Machine-learning estimates, not calculations

## 4H-carborundum, As_i diffusion, singly negative
surrogate r2SCAN results
migration barrier: 1.9 eV

## m-hafnium(IV) oxide, Na on the Hf site complexed with Sr on the Hf site
ML-HSE06 results
E_bind for (Na_Hf-Sr_Hf) (q = 0) from Na_Hf (q = 0) + Sr_Hf (q = 0) (energy cost of separating the pair): 1.51 eV

## diamond cubic elemental silicon (space group Fd-3m), Zn substitutional complexed with Fe in an interstitial position
ML-HSE06 results
E_bind for (Zn_Si-Fe_i) (q = -1) from Zn_Si (q = -2) + Fe_i (q = +1) (energy cost of separating the pair): 1.3 eV